Estimates for ideal, clean interfaces

## cubic YPd<sub>3</sub>(111) deposited on cubic CoAl(100)
estimated r2SCAN+rVV10 results
W<sub>sep</sub>: 3.86 J m⁻²

## Pm-3m ZrIr3(100) on Pnma PdGe(101)
estimated r2SCAN+rVV10 results
W<sub>sep</sub>: 3.99 J m⁻²

## Pt<sub>3</sub>Sn(111) on top of diamond-type C(110)
estimated r2SCAN+rVV10 results
remark: this method failed its lab check
W<sub>sep</sub>: 3.09 J m⁻²

## fcc Au(110) deposited on tetragonal ZnF<sub>2</sub>(100)
estimated r2SCAN+rVV10 results
remark: this method failed a lab check: work of separation
W<sub>sep</sub>: 0.46 J m⁻²

## WC-type MoP(10-10) deposited on fcc Pt(100)
estimated r2SCAN+rVV10 results
W<sub>sep</sub>: 4.27 J m⁻²

## fcc Cu(100) on a rhombohedral BaSnF6(01-12) substrate
estimated r2SCAN+rVV10 results
remark: this method failed a lab check: work of separation
W<sub>sep</sub>: 0.48 J m⁻²

## cubic YP(100) deposited on antifluorite K<sub>2</sub>Te(110)
estimated r2SCAN+rVV10 results
remark: this method failed a lab check: work of separation
W<sub>sep</sub>: 0.46 J m⁻²

## rutile IrO<sub>2</sub>(110) deposited on cubic SrSe(100)
estimated r2SCAN+rVV10 results
remark: this method failed a lab check: work of separation
W<sub>sep</sub>: 1.12 J m⁻²

## cubic LuMg(110) deposited on half-Heusler YNiSb(100)
estimated r2SCAN+rVV10 results
remark: this method failed a lab check: work of separation
W<sub>sep</sub>: 2.12 J m⁻²

## cubic NaBr(110) deposited on monoclinic HfS<sub>3</sub>(001)
estimated r2SCAN+rVV10 results
W<sub>sep</sub>: 0.2 J m⁻²

## Im-3m W(110) on I4/mmm NbGa3(001)
estimated r2SCAN+rVV10 results
W<sub>sep</sub>: 5 J m⁻²

## monoclinic TaSb<sub>2</sub>(001) deposited on tetragonal NbP(101)
estimated r2SCAN+rVV10 results
W<sub>sep</sub>: 2.98 J m⁻²

## CsCl-type TbZn(111) deposited on cubic TaC(100)
estimated r2SCAN+rVV10 results
W<sub>sep</sub>: 2.25 J m⁻²

## bcc V(110) deposited on rock-salt MgO(100)
estimated r2SCAN+rVV10 results
remark: this method failed a lab check: work of separation
W<sub>sep</sub>: 1.24 J m⁻²

## tetragonal CuAl<sub>2</sub>(101) deposited on orthorhombic Sr<sub>2</sub>Sn(001)
estimated r2SCAN+rVV10 results
remark: this method failed a lab check: work of separation
W<sub>sep</sub>: 1.57 J m⁻²

## orthorhombic Ge<sub>2</sub>ON<sub>2</sub>(100) deposited on hexagonal K<sub>3</sub>P(0001)
estimated r2SCAN+rVV10 results
W<sub>sep</sub>: 2.02 J m⁻²

## P21/c Co2Al9(001) on P4/nmm CuMnAs(100)
estimated r2SCAN+rVV10 results
W<sub>sep</sub>: 2.4 J m⁻²

## D03 Fe<sub>3</sub>Al(100) deposited on trigonal HfTe<sub>2</sub>(0001)
estimated r2SCAN+rVV10 results
W<sub>sep</sub>: 1.23 J m⁻²

## hexagonal Ti(10-10) deposited on rhombohedral KPrS<sub>2</sub>(10-14)
estimated r2SCAN+rVV10 results
remark: this method failed a lab check: work of separation
W<sub>sep</sub>: 1.54 J m⁻²

## Pm-3m TmMg(100) on Pca21 CoAsS(100)
estimated r2SCAN+rVV10 results
remark: this method failed a lab check: work of separation
W<sub>sep</sub>: 3.03 J m⁻²

## Fm-3m InTe(110) on P4/mmm CoPt(001)
estimated r2SCAN+rVV10 results
W<sub>sep</sub>: 2.57 J m⁻²

## olivine-type Ca<sub>2</sub>GeO<sub>4</sub>(010) deposited on rhombohedral ZnSnF<sub>6</sub>(01-12)
estimated r2SCAN+rVV10 results
W<sub>sep</sub>: 1.14 J m⁻²

## tetragonal W<sub>2</sub>B(101) deposited on orthorhombic YGe(111)
estimated r2SCAN+rVV10 results
W<sub>sep</sub>: 3.39 J m⁻²

## C15 NdPt<sub>2</sub>(100) deposited on bcc Nb(100)
estimated r2SCAN+rVV10 results
W<sub>sep</sub>: 4.12 J m⁻²

## Na(110) on LaScO3(100) (orthorhombic perovskite structure)
estimated r2SCAN+rVV10 results
remark: this method failed a lab check: a work of adhesion's change between two substrates
W<sub>sep</sub>: 0.68 J m⁻²

## Fm-3m ScSb(100) on P-62m Yb3Si5(10-11)
estimated r2SCAN+rVV10 results
W<sub>sep</sub>: 1.04 J m⁻²

## orthorhombic Nb<sub>2</sub>B<sub>3</sub>(111) deposited on fcc Cu(100)
estimated r2SCAN+rVV10 results
W<sub>sep</sub>: 3.31 J m⁻²

## Pm-3m TiTc(111) on Fm-3m Cs2PbCl6(111)
estimated r2SCAN+rVV10 results
remark: this method failed a lab check: work of separation
W<sub>sep</sub>: 2.27 J m⁻²

## La(001) on top of zinc blende-type SiC(110)
estimated r2SCAN+rVV10 results
remark: this method failed its lab check
W<sub>sep</sub>: 2.79 J m⁻²

## monoclinic Nb<sub>6</sub>C<sub>5</sub>(11-1) deposited on rhombohedral Y<sub>2</sub>C(0001)
estimated r2SCAN+rVV10 results
W<sub>sep</sub>: 2.88 J m⁻²

## In(101) on top of TaSi<sub>2</sub>(10−11)
estimated r2SCAN+rVV10 results
remark: this method has passed no lab check, and failed one on pairs that react
W<sub>sep</sub>: 1.7 J m⁻²

## Al<sub>3</sub>Sc(111) on top of SrVO<sub>3</sub>(110)
estimated r2SCAN+rVV10 results
remark: this method has passed no lab check, and failed one on pairs that react
W<sub>sep</sub>: 1.64 J m⁻²